Calculated results with some random noise added

When a single Lu atom replacing Hf and one Nb atom in place of a host Hf atom on neighbouring sites in monoclinic HfO2 (P21/c) is calculated with approximate HSE06, the thermodynamic -1/-2 level above the valence band is 4.95 eV. When substitutional La on the Al site paired with the O vacancy at nearest-neighbour distance in α-Al2O3 is calculated with approximate HSE06, the transition level above valence band (0/-1) is 6.9 eV. We ran approximate HSE06 on the 1NN complex of a vacancy on the O sublattice with a single Ti atom replacing Zr in monoclinic ZrO2 (P21/c) and found that its +2/+1 level relative to the VBM is 3.17 eV.